Estimated by a model fitted to DFT

formula; functional; W_sep [J/m²]
rhombohedral Sr3V2O8 (01-12)/tetragonal Sr2TiO4 (001); ML-estimated r2SCAN+rVV10; 0.77
monoclinic Ag2SiS3 (001)/cubic BaSnO3 (100); ML-estimated r2SCAN+rVV10; 0.68
P6/mmm TaB2(0001) on Pm-3m ErMg(111); ML-estimated r2SCAN+rVV10; 4.44
orthorhombic ZrTe5 (010)/tetragonal Gd2BiO2 (101); ML-estimated r2SCAN+rVV10; 1.05